Task: estimate the ML-HSE06 + SOC result for the SiGe (Ge content 18.75%)/SiGe (Ge content 56.25%) heterojunction, coherently strained to (110)-oriented Si0.03Ge0.97 (remark: this method failed a lab check).
Answer: hole barrier from the first layer into the second -0.19 eV

Task: estimate the ML-HSE06 + SOC result for the Zn0.625Mg0.375S0.125Te0.875/CdMgSe (Cd content 37.5%) heterojunction, coherently strained to (001)-oriented GaSb (remark: this method failed a lab check).
Answer: hole barrier from the first layer into the second 0.98 eV

Q: What does ML-HSE06 + SOC give for the MgZnO (Mg content 31.25%)/AlGaN (Al content 87.5%) heterojunction, coherently strained to (0001)-oriented AlN (remark: this method failed a lab check)?
A: The hole barrier from the first layer into the second is 0.58 eV.

Task: estimate the ML-HSE06 + SOC result for the In0.4375Al0.1875Ga0.375As/HgMgS (Hg content 31.25%) heterojunction, coherently strained to (001)-oriented Zn0.4375Cd0.5625S (remark: this method failed a lab check).
Answer: hole barrier from the first layer into the second 1.64 eV